ML-r²SCAN predicts that TiNiPb (F-43m) has a CBM effective mass of 0.94 m0.
ML-r²SCAN predicts that W11TeO36 (Pmmm) has a CBM effective mass of 0.39 m0.
ML-r²SCAN gives ScBaBS4 (P21/m, #11) a CBM effective mass of 1.16 m0.
ML-r²SCAN gives CsLi2Ga6H3Se10 (P3) a CBM effective mass of 0.30 m0.
ML-r2SCAN+rVV10 gives C9H8MnO6 (P21) a CBM effective mass of 8.0 m0.
ML-r2SCAN+U gives perovskite CrInO3 a CBM effective mass of 0.35 m0.
ML-r²SCAN gives K2Si3O7·H2O (P21/c, #14) a CBM effective mass of 0.51 m0.
ML-r²SCAN gives CdTlB5O10 (P21/c, #14) a CBM effective mass of 0.83 m0.